Source of all values: a machine-learned model estimating the named method's output, not calculations or measurements. Some random noise has been added.

This section concerns a complex of an extra vanadium atom between lattice sites and one Cr atom in an interstitial position at nearest-neighbour separation in TiO2 (P42/mnm) (remark: all defects neutral), whose pair binding energy in ML-predicted HSE06 is 0.4 eV.
Next is zinc-blende ZnTe containing the Nb interstitial and substitutional C on the Te site as nearest neighbours, where ML-predicted HSE06 puts the pair binding strength (energy by which the neutral pair lies below its separate neutral constituents) at 3.2 eV.
What does ML-predicted HSE06 give for the binding energy (energy released when two neutral defects form a neutral pair) of a defect pair in SiGe with an interstitial Hf atom next to the Sc_i defect? 1.35 eV.
The ML-predicted HSE06 value of the binding energy for the nearest-neighbour configuration of a single Mg atom replacing Si and a vacant Ge site in SiGe (remark: all defects neutral) is 1.9 eV.
In this work, the segregation energy for a substitutional Sb atom placed at the NbS (relaxed from COD 1539266)-on-Si(001) interface (remark: an idealized interface) at the ML-predicted r2SCAN level is -0.8 eV.
Method: ML-predicted HSE06; property: pairwise binding energy; structure: the Pd interstitial as a nearest neighbour of the P-on-Y substitution in Y2O3 (Ia-3) (remark: all defects neutral); value: 3.10 eV.
Within ML-predicted HSE06, the neutral complex binding energy for the centre in In0.5Ga0.5As, with In and Ga in alternate (001) planes (the real alloy is mostly random) resulting from the capture of the N_i defect by an empty As lattice site comes to 3.4 eV.
